ML estimates for materials that may not exist:

[ML-r2SCAN+rVV10] TiN(001)–N-terminated Ti3AlN(001) (antiperovskite structure) interface (remark: this method failed a lab check): effective work of adhesion min(W_sep, 2γ_metal) = 2.0 J m⁻²
[ML-PBEsol] intermetallic Ni5In2Cu (space group No. 123): abs((N_↑ − N_↓)/(N_↑ + N_↓)) at E_F = 35 %
[ML-r2SCAN+rVV10] Ag2ZnSiTe4 (space group No. 121): vibrational Helmholtz free energy at 50 K = 22 meV per atom
[ML-r²SCAN] intermetallic Sr2Pd3Cu (space group No. 166): spectral reflectance R(λ) at 450 nm = 50 %
[ML-r²SCAN] Be8Ga7RhO16 (beryllium gallium rhodium oxide) (space group No. 1): net spin moment = 0.00 Bohr magnetons per atom
[ML-r²SCAN] WRhSi (tungsten rhodium silicide) (space group No. 62), (001) face: directionally averaged tensile surface stress = 3.1 N/m
[ML-r²SCAN] CaPt5B2 (space group Immm): ρλ figure of merit along the worst transport axis = 21 ×10⁻¹⁶ Ω m²
[ML-r²SCAN] intermetallic SrFe2InSn (space group No. 129): √⟨v_F²⟩ = 3.5 ×10⁵ m/s
[ML-r²SCAN] Hf2ZrB6 (hafnium zirconium boride) (space group No. 191): density of states at the Fermi energy = 0.09 per eV per atom
[ML-r²SCAN] BaY12Be2MoO24 (space group No. 2): maximum on-site magnetic moment = 0.7 Bohr magnetons
[ML-r2SCAN+rVV10] Te5Se8 (space group No. 216): transverse wave speed c_T = 0.96 km/s
[ML-r²SCAN] intermetallic Y3Pt2Sn3 (space group No. 63): Young's modulus E = 120 GPa
[ML-r²SCAN] intermetallic Ba2Pd3AuIn4 (space group No. 14): spectral reflectance R(λ) at 450 nm = 50 %
[ML-r²SCAN] Ta6Al2Pd6Pt5Au5 (space group C2): imaginary part of the interband dielectric function at 2 eV = 23
[ML-r²SCAN] Sr2ZrRh4Sn3 (space group P-4m2): imaginary part of the interband dielectric function at 5 eV = 6.1
[ML-r2SCAN with HSE06 band edges] Na3Nb4O12 (sodium niobium oxide) (space group No. 1), Nb antisite on the Na site, in the growth limit that most favours this defect (remark: further charges may be stable): formation energy in the -1 charge state with the Fermi level at the valence band maximum = 5.9 eV